Surrogate-model predictions (not first-principles results).

When ScCrPt4As2 (P4/mmm) is calculated with ML-DFT (r2SCAN), the cohesion energy is 5.1 eV/atom.
We ran ML-r²SCAN+rVV10 on V$_{7}$InNi$_{2}$Te$_{10}$ (C2) and found that its cohesion energy is 4.0 eV/atom.
When Sc$_{4}$Sn$_{3}$IrO$_{8}$ (C2/c) is calculated with ML-DFT (r2SCAN), the cohesion energy is 6.1 eV/atom.
We ran ML-r²SCAN+rVV10 on CdSe (R3m) and found that its cohesion energy is 2.7 eV/atom.
When ordered Mg$_{0.5}$Cd$_{0.5}$GeAsP (C2) is calculated with ML-r²SCAN+rVV10, the cohesion energy is 3.3 eV/atom.
We ran ML-DFT (r2SCAN) on LaRuAg (Cmcm) and found that its cohesion energy is 4.6 eV/atom.
When Ba$_{9}$Ti$_{5}$Te$_{2}$Rh$_{3}$Pb$_{2}$ (P4/m) is calculated with ML-r²SCAN+rVV10, the cohesion energy is 4.2 eV/atom.
We ran ML-DFT (r2SCAN) on Cr$_{3}$Pd$_{12}$Al (P4/mmm) and found that its cohesion energy is 4.2 eV/atom.